# Approximate values from a learned model (not simulated directly)

We ran ML-r2SCAN on Sc5Si6 [Cmmm, orthorhombic] and found that its plasma frequency ωp is 3.3 eV.

We ran an ML model of the study of a defect (r2SCAN, against HSE06's band edges) on interstitial Mo in Sc2GaLuTe6 [Pmn21] (remark: further charges may be stable) and found that its energy of formation of the defect with the Fermi energy at the gap centre, in the growth limit that favours it is 2.2 eV.

When interstitial H (H_i) in Ga4Ca3O9 [Cmm2, orthorhombic] is calculated with an ML model of the study of a defect (r2SCAN, against HSE06's band edges) (remark: further charges may be stable), the energy of formation of the defect with the Fermi energy at the gap centre, in the growth limit that favours it is 0.0 eV.

We ran ML-r2SCAN+rVV10 with HSE06 band edges on F on Se's site in WSe2 [P63/mmc] (in the growth that favours it most) (remark: further charges may be stable) and found that its midgap formation energy is 1.9 eV.

We ran ML-r2SCAN on a-Co0.59Zr0.18Mo0.12Ta0.11 (remark: a learned potential made the glass) and found that its formation energy E_f is 0.0 eV atom⁻¹.

We ran ML-r2SCAN on ordered Ba0.5Sr1.5Sn [Pmc21, orthorhombic] (at 300 K) and found that its κ_lat without phonon-isotope scattering is 0.8 W/(m·K).

We ran ML-r2SCAN with hybrid band edges on the gallium arsenide–a-Hf0.5Y0.5O1.5N0.17 interface (remark: a learned potential made the glass; this method failed a lab check) and found that its conduction band offset (CBO, Hf0.5Y0.5O1.5N0.17 relative to GaAs) is 1.9 eV.

We ran ML-r2SCAN+rVV10 on NaF2 [Pnnm] and found that its formation enthalpy is -2.1 eV atom⁻¹.